Neural-network predictions for possibly hypothetical materials.

* Ti5VMn4 [P4/mmm]: ML-r2SCAN Debye temperature 383 K
* Pb22H26Cd2N8O18 [P-1]: ML-r2SCAN+rVV10 Debye temperature 177 K
* monoclinic Sc2Fe2Sn2As [C2/m, no. 12]: ML-r2SCAN Debye temperature 300 K
* rhombohedral MnHf3Zn8 [R3m, no. 160]: ML-r2SCAN Debye temperature 351 K
* trigonal Sc2Mn2TeIrO12 [P-31c, no. 163]: ML-r2SCAN+U Debye temperature 557 K
* tetragonal Zr5Os [P4/mmm, no. 123]: ML-r2SCAN Debye temperature 292 K
* Sr2WO5 [C2]: ML-r2SCAN Debye temperature 292 K
* tetragonal ZrScW2N2 [P4/nmm, no. 129]: ML-r2SCAN Debye temperature 499 K